These calculated values have been blurred a little, so none is exact

BN (F-43m), C_N-H_i complex; approximate HSE06; binding energy for C_N(-1) + H_i(-1) → C_N–H_i(-2): -0.32 eV
HfZrO4 (Pc), Al on Zr's site next to F on O's site, an ordered alloy; approximate HSE06; binding energy with pair and constituents neutral: 4.85 eV
4H-SiC (P63mc), nearest-neighbor pair of O in place of one C atom and B at a Si site; approximate HSE06; complex binding energy for total charge +1: 2.94 eV
rutile SnO2 (P42/mnm), complex of H at an interstitial site and the O vacancy at nearest-neighbour separation; approximate HSE06; binding energy (attraction positive) for v_O(+2) + H_i(+1) → v_O–H_i(+3): -0.79 eV
monoclinic HfO2, complex of substitutional W on the Hf sublattice and an Y_Hf substitution; approximate HSE06; pair binding energy (W_Hf(+1) + Y_Hf(-1) → W_Hf–Y_Hf(0)): 0.44 eV
zinc-blende GaAs, In substituting for Ga paired with an O atom occupying an As site; approximate HSE06; binding energy at E_F = mid-gap: -0.08 eV
α-quartz SiO2, C on Si's site next to C on Si's site; approximate HSE06 (remark: C_Si–C_Si(0) may not be converged); neutral binding energy: -0.23 eV
CuAu-I ordered InGaAs2 (P-4m2), complex of beryllium substituting for gallium and a missing gallium atom, an ordered alloy; approximate HSE06 (remark: Be_Ga–v_Ga(0) can rearrange into a lower defect; the host may rearrange around Be_Ga–v_Ga(0); Be_Ga–v_Ga can rearrange into a lower defect; v_Ga can rearrange into a lower defect); pair binding energy at total charge 0: -0.36 eV
hafnon, HfSiO4, Y_Hf-Y_Hf pair; approximate HSE06; binding energy of the neutral pair: 0.19 eV
wurtzite GaN, nearest-neighbour configuration of the B-on-Ga substitution and Li occupying one Ga site; approximate HSE06; binding energy (positive if they attract) (B_Ga(0) + Li_Ga(-2) → B_Ga–Li_Ga(-2)): 0.21 eV
rutile GeO2 (P42/mnm), Al_Ge-N_O pair; approximate HSE06; neutral complex dissociation energy: -0.28 eV
zinc-blende SiGe (F-43m), one C atom in place of a host Si atom and the P-on-Si substitution side by side, an ordered alloy; approximate HSE06 (remark: C_Si–P_Si(+1) can rearrange into a lower defect; C_Si(0) can rearrange into a lower defect; P_Si(+1) can rearrange into a lower defect); energy lowering upon pairing, C_Si(0) + P_Si(+1) → C_Si–P_Si(+1): -0.05 eV